Estimated by a model fitted to DFT

{"formula": "AlN (aluminum nitride)", "case": "cadmium–oxygen defect pair (Cd_Al–O_N)", "xc": "ML-estimated HSE06 hybrid DFT", "remark": "shallow levels aren't counted", "transition level ε(0/2-) measured from the VBM [eV]": 5.52}
{"formula": "α-quartz GeO2", "sg": "P3121", "case": "Mg on Ge's site next to interstitial Cl", "xc": "ML-HSE06 hybrid DFT", "Eb (Mg_Ge⁺ + Clᵢ⁺ ⇌ (Mg_Ge–Clᵢ)²⁺, positive means attraction) [eV]": 1.29}
{"formula": "Rh", "sg": "Fm-3m", "case": "C migration by the vacancy mechanism, fcc, on Rh's site, paired with a vacancy of Rh", "xc": "ML-predicted r2SCAN meta-GGA", "migration barrier [eV]": 1.18}
{"formula": "tetragonal SrTiO3", "sg": "I4/mcm", "case": "Te on O's site next to Zr on Ti's site", "xc": "ML-HSE06 hybrid DFT", "remark": "shallow levels aren't counted", "transition level ε(4+/2+) measured from the VBM [eV]": 1.02}
{"formula": "bixbyite indium oxide", "case": "silicon–nickel defect pair (Si_In–Niᵢ)", "xc": "surrogate HSE06 hybrid DFT", "Eb (neutral defects, positive means attraction) [eV]": 0.65}
{"formula": "GaAs (gallium arsenide)", "case": "indium–tin defect pair (In_Ga–Sn_Ga)", "xc": "ML-HSE06 hybrid DFT", "Eb (neutral defects, positive means attraction) [eV]": -0.02}
{"formula": "HfO₂ (hafnium oxide)", "sg": "No. 29", "case": "nitrogen–nickel defect pair (N_O–Niᵢ)", "xc": "ML-estimated HSE06 hybrid DFT", "remark": "shallow levels aren't counted", "transition level ε(2+/+) measured from the VBM [eV]": 1.65}
{"formula": "2H-tungsten diselenide", "case": "beryllium–rhenium defect pair (Be_W–Re_W)", "xc": "ML-predicted HSE06 hybrid DFT", "remark": "shallow levels aren't counted", "transition level ε(-/2-) measured from the VBM [eV]": 0.98}
{"formula": "4H-silicon carbide", "sg": "No. 186", "case": "bismuth–tin defect pair (Bi_C–Sn_C)", "xc": "ML-predicted HSE06 hybrid DFT", "remark": "shallow levels aren't counted", "transition level ε(+/-) measured from the VBM [eV]": 2.55}
{"formula": "GaN (gallium nitride)", "case": "lanthanum–phosphorus defect pair (La_Ga–P_N)", "xc": "ML-predicted HSE06 hybrid DFT", "Eb (La_Ga⁺ + P_N⁰ ⇌ (La_Ga–P_N)⁺, positive means attraction) [eV]": 0.08}
{"formula": "HfZrO₄ (HZO)", "sg": "No. 7", "case": "iron–lutetium defect pair (Fe_Zr–Lu_Zr), atomically ordered alloy", "xc": "ML-estimated HSE06 hybrid DFT", "Eb (neutral defects, positive means attraction) [eV]": 0.57}
{"formula": "rutile tin dioxide", "case": "carbon-for-oxygen substitution adjacent to interstitial vanadium", "xc": "surrogate HSE06 hybrid DFT", "Eb (C_O²⁺ + vanadiumᵢ³⁺ ⇌ (C_O–vanadiumᵢ)⁵⁺, positive means attraction) [eV]": -1.01}
{"formula": "Ga2O3", "sg": "C2/m", "case": "Mn migration by the interstitial mechanism, β-phase, charge 0", "xc": "surrogate HSE06 hybrid DFT", "migration barrier [eV]": 0.08}
{"formula": "garnet YAG", "case": "carbon–vacancy pair moving on the oxygen sublattice, neutral", "xc": "ML-estimated r2SCAN meta-GGA", "migration barrier [eV]": 2.12}
{"formula": "CdTe (cadmium telluride)", "case": "arsenic–silicon defect pair (As_Te–Si_Cd)", "xc": "ML-predicted HSE06 hybrid DFT", "Eb (EF at the VBM, positive means attraction) [eV]": 0.58}
{"formula": "Sc2O3", "sg": "Ia-3", "case": "Ta migration by the interstitial mechanism, bixbyite, charge +2", "xc": "ML-HSE06 hybrid DFT", "migration barrier [eV]": 2.36}
{"formula": "θ-alumina", "sg": "No. 12", "case": "vacancy–sodium defect pair (V_O–Naᵢ)", "xc": "surrogate HSE06 hybrid DFT", "Eb (neutral defects, positive means attraction) [eV]": 1.64}
{"formula": "romarchite (tin monoxide)", "case": "lithium–silicon defect pair (Li_Sn–Si_Sn)", "xc": "estimated HSE06 hybrid DFT", "Eb (EF at the VBM, positive means attraction) [eV]": 0.22}
{"formula": "Si (silicon)", "case": "vacancy–sodium defect pair (V_Si–Naᵢ)", "xc": "surrogate HSE06 hybrid DFT", "Eb (EF at midgap, positive means attraction) [eV]": 0.87}
{"formula": "baddeleyite (zirconia)", "case": "tungsten–zinc defect pair (W_Zr–Zn_Zr)", "xc": "estimated HSE06 hybrid DFT", "remark": "shallow levels aren't counted", "transition level ε(2-/3-) measured from the VBM [eV]": 5.15}
{"formula": "zinc-blende SiGe", "case": "boron–nitrogen defect pair (B_Ge–Nᵢ), atomically ordered alloy", "xc": "ML-HSE06 hybrid DFT", "Eb (B_Ge⁻ + Nᵢ⁻ ⇌ (B_Ge–Nᵢ)²⁻, positive means attraction) [eV]": 0.08}
{"formula": "β-silicon nitride", "case": "scandium–titanium defect pair (Sc_Si–Ti_Si)", "xc": "ML-estimated HSE06 hybrid DFT", "remark": "shallow levels aren't counted", "transition level ε(2-/3-) measured from the VBM [eV]": 5.77}
{"formula": "anatase titanium dioxide", "case": "chromium hopping between interstitial positions, +2 charge state", "xc": "ML-estimated r2SCAN meta-GGA", "migration barrier [eV]": 1.03}
{"formula": "wurtzite ZnO", "sg": "P63mc", "case": "Cu on Zn's site next to Lu on Zn's site", "xc": "ML-predicted HSE06 hybrid DFT", "Eb (Cu_Zn⁰ + Lu_Zn⁺ ⇌ (Cu_Zn–Lu_Zn)⁺, positive means attraction) [eV]": 0.1}
{"formula": "CuAu-I ordered InGaAs₂", "case": "carbon–tungsten defect pair (C_In–W_In), atomically ordered alloy", "xc": "surrogate HSE06 hybrid DFT", "remark": "shallow levels aren't counted", "transition level ε(2+/+) measured from the VBM [eV]": 0.57}
{"formula": "zircon (ZrSiO₄)", "case": "gallium–lanthanum defect pair (Ga_Si–La_Zr)", "xc": "ML-estimated HSE06 hybrid DFT", "Eb (neutral defects, positive means attraction) [eV]": 0.3}
{"formula": "hafnon (hafnium silicate)", "case": "yttrium–manganese defect pair (Y_Si–Mnᵢ)", "xc": "surrogate HSE06 hybrid DFT", "remark": "shallow levels aren't counted", "transition level ε(0/-) measured down from the CBM [eV]": 2.41}
{"formula": "AlAs (aluminum arsenide)", "case": "vacancy–arsenic defect pair (V_Al–Asᵢ)", "xc": "surrogate HSE06 hybrid DFT", "remark": "shallow levels aren't counted", "transition level ε(0/-) measured from the VBM [eV]": 1.35}
{"formula": "cubic BAs", "sg": "#216", "case": "defect pair of Cu at the B position and Cd at the B position", "xc": "surrogate HSE06 hybrid DFT", "remark": "shallow levels aren't counted", "transition level ε(0/-) measured from the VBM [eV]": 0.52}
{"formula": "cuprite cuprous oxide", "case": "argon hopping between interstitial positions, neutral", "xc": "ML-estimated r2SCAN meta-GGA", "migration barrier [eV]": 0.33}
{"formula": "MgO (magnesium oxide)", "case": "titanium–nitrogen defect pair (Ti_Mg–Nᵢ)", "xc": "ML-HSE06 hybrid DFT", "Eb (neutral defects, positive means attraction) [eV]": 3.21}
{"formula": "hexagonal lanthanum oxide", "case": "carbon–vacancy defect pair (C_La–V_O)", "xc": "estimated HSE06 hybrid DFT", "remark": "shallow levels aren't counted", "transition level ε(3+/+) measured from the VBM [eV]": 3.73}